# Output of a DFT surrogate for known or invented materials (not calculations)

Ge3La15Ru3Si6W (Pmmn) | ML-DFT (r2SCAN) | compression modulus: 63 GPa
Sn(100)/anti-anatase-structured Mo2N(100) stack | ML-r²SCAN+rVV10 (remark: this method failed a lab check) | work of separation (WoS): 2.14 J/m2
NbGe2(0001) with a LaPt2(111) overlayer | ML-r²SCAN+rVV10 (remark: this method failed a lab check) | work of interfacial separation: 2.98 J/m2
PdRbTe (C2/m), (30-1) facet | ML-r²SCAN+rVV10 | workfunction: 3.49 eV
junction between Zn0.375Cd0.625Se and CdSe grown on CdSe(110) | ML-HSE06 with spin–orbit coupling (remark: this method failed a lab check) | valence band offset (Zn0.375Cd0.625Se relative to CdSe): 0.06 eV
Cs3Cu(VO3)I4 (Pnma) | ML-r²SCAN+rVV10 | m_h: 3.4 m₀
InRhRuSc (F-43m) | ML-DFT (r2SCAN) | shear modulus G: 73 GPa
LaOS(111) with a tetragonal MoO2(100) overlayer | ML-r²SCAN+rVV10 (remark: this method failed a lab check) | work of interfacial separation: 0.83 J/m2